Estimates for ideal, clean interfaces

1. orthorhombic PtSi (100) covered by tetragonal Pd4Se (110): ML-predicted r²SCAN+rVV10 work of separation 3.95 J m-2
2. cubic BP (110) covered by hexagonal Hf5Ge3 (10-10): ML-predicted r²SCAN+rVV10 (remark: this method failed a lab check: work of separation) work of separation 3.76 J m-2
3. tetragonal TiH2 (101) covered by orthorhombic ZrPtGe (100): ML-predicted r²SCAN+rVV10 work of separation 2.44 J m-2
4. P63/mmc Mg(10-11) on Cmcm HfTe5(010): ML-predicted r²SCAN+rVV10 work of separation 0.77 J m-2
5. P4/mmm CoPt(101) on P63/mmc Ti2AlN(0001): ML-predicted r²SCAN+rVV10 work of separation 5.47 J m-2
6. fcc Rh (111) covered by fcc Al (100): ML-predicted r²SCAN+rVV10 work of separation 5.02 J m-2
7. cubic DyH2 (110) covered by δ-NbN (100): ML-predicted r²SCAN+rVV10 work of separation 1.73 J m-2
8. Im-3m Na(110) on P6/mmm BaAg5(11-21): ML-predicted r²SCAN+rVV10 work of separation 0.96 J m-2
9. trigonal La2O2S (0001) covered by rock-salt ThP (100): ML-predicted r²SCAN+rVV10 (remark: this method failed a lab check: work of separation) work of separation 1.11 J m-2
10. W (110) on V-terminated A15-structured V3Si (111): ML-predicted r²SCAN+rVV10 (remark: this method has passed no lab check, and failed one on pairs that react) work of separation 5.07 J m-2
11. TiSi2 (111) (Fddd) covered by cubic Sc3InN (110): ML-predicted r²SCAN+rVV10 work of separation 2.25 J m-2
12. rhombohedral RbYS2 (0001) covered by hexagonal Ru (0001): ML-predicted r²SCAN+rVV10 (remark: this method failed a lab check: work of separation) work of separation 0.36 J m-2
13. monoclinic CoGe (110) covered by bcc Na (100): ML-predicted r²SCAN+rVV10 work of separation 1.52 J m-2
14. tetragonal AuI (001) covered by hexagonal Tm (0001): ML-predicted r²SCAN+rVV10 (remark: this method failed a lab check: work of separation) work of separation 1.82 J m-2
15. fluorite-type PrH2 (110) covered by tetragonal TiSb2 (101): ML-predicted r²SCAN+rVV10 work of separation 1.49 J m-2
16. tetragonal AgGaS2 (110) covered by tetragonal Na2HgO2 (001): ML-predicted r²SCAN+rVV10 work of separation 0.31 J m-2
17. rhombohedral MoB2 (10-14) covered by cubic TmAu (111): ML-predicted r²SCAN+rVV10 work of separation 2.8 J m-2
18. rock-salt NaI (100) covered by MAX-phase Ti2AlN (10-10): ML-predicted r²SCAN+rVV10 (remark: this method failed a lab check: work of separation) work of separation 0.36 J m-2
19. monoclinic Pb2O3 (10-1) covered by orthorhombic CrB (010): ML-predicted r²SCAN+rVV10 (remark: this method failed a lab check: work of separation) work of separation 3.65 J m-2
20. Sn (100) on Hf-terminated orthorhombic perovskite-structured SrHfO3 (010): ML-predicted r²SCAN+rVV10 (remark: this method failed a lab check: a work of adhesion's change between two substrates) work of separation 0.71 J m-2
21. hexagonal Nb3S4 (10-10) covered by cubic TaC (100): ML-predicted r²SCAN+rVV10 work of separation 1.85 J m-2
22. I4/mmm BaO2(001) on Fd-3m Si(110): ML-predicted r²SCAN+rVV10 work of separation 2.92 J m-2
23. cubic CeO2 (110) covered by bcc V (100): ML-predicted r²SCAN+rVV10 (remark: this method failed a lab check: work of separation) work of separation 2.95 J m-2
24. cubic LaRh2 (110) covered by cubic Sc3InN (111): ML-predicted r²SCAN+rVV10 work of separation 3.52 J m-2
25. cubic TaC (100) covered by monoclinic TaTe2 (20-1): ML-predicted r²SCAN+rVV10 work of separation 0.98 J m-2
26. cubic VN (100) covered by orthorhombic AuSn4 (110): ML-predicted r²SCAN+rVV10 work of separation 0.86 J m-2
27. tetragonal Sr2TiO4 (001) covered by α-NdB3O6 (10-1): ML-predicted r²SCAN+rVV10 work of separation 0.86 J m-2
28. tetragonal CdSnAs2 (110) covered by cubic ScNiBi (110): ML-predicted r²SCAN+rVV10 work of separation 1.88 J m-2
29. rhombohedral LaCuO2 (01-12) covered by orthorhombic BaTiO3 (100): ML-predicted r²SCAN+rVV10 work of separation 1.53 J m-2
30. Y(0001) on B-ended MgB2(0001) (aluminium diboride structure): ML-predicted r²SCAN+rVV10 (remark: this method has passed no lab check, and failed one on pairs that react) work of separation 5.03 J m-2
31. Pm-3m LaSn3(111) on P-3m1 La2O3(0001): ML-predicted r²SCAN+rVV10 (remark: this method failed a lab check: work of separation) work of separation 0.9 J m-2
32. C15 YPt2 (100) covered by hexagonal Ta4AlC3 (0001): ML-predicted r²SCAN+rVV10 work of separation 4.11 J m-2